Task: estimate the ML-HSE result for Al8Si2Ge6As2O31 [No. 160].
Answer: predicted direct gap E_g,dir with spin-orbit coupling included 5.07 eV

Task: estimate the ML-r²SCAN result for K2Ta3CrNi4Ir2 [C2/m].
Answer: total DOS at the Fermi energy calculated with SOC 0.510 per eV per atom

Task: estimate the ML-r²SCAN result for Ga10Co5Cu6Te4 [No. 8].
Answer: lowest bare plasma energy over all polarisations 1.35 eV

Task: estimate the ML-r²SCAN shifted to the HSE06 gap result for antifluorite Ca2Ge.
Answer: RI at 589 nm 4.01

Q: What does ML-r²SCAN give for NbPt12Al3 [No. 123]?
A: The elastic stiffness constant C66 is 119.6 GPa.

Q: What does ML-r²SCAN+rVV10 give for MgGaAlTe2Se2 [No. 1] (for T = 300 K)?
A: The percentage contribution of four-phonon processes to the scattering of heat-carrying phonons is 7.6.

Q: What does ML-r²SCAN give for Ru2Pt6Ga [C2/m]?
A: The dip position in the reflection spectrum is 480 nm.

Q: What does ML-r²SCAN+rVV10 give for amorphous Se62Sb20Ge18 (remark: a learned potential made the glass)?
A: The mean bond distance is 2.503 angstrom.

Q: What does ML-r²SCAN give for Co3Ir [Cmmm]?
A: The net magnetization is 1.606 T.

Q: What does ML-r²SCAN give for Mn7AlCuSi21Mo28 [No. 119]?
A: The reflectance at 650 nm is 56.2 %.

Q: What does ML-r²SCAN+rVV10 give for K3Sc3HfSe8 [No. 166]?
A: The mean atomic volume is 27.0 A^3/atom.

Q: What does ML-r²SCAN give for Mg4LuAu5 [P4/mmm]?
A: The electronic density of states at the Fermi level N(E_F) is 0.324 per eV per atom.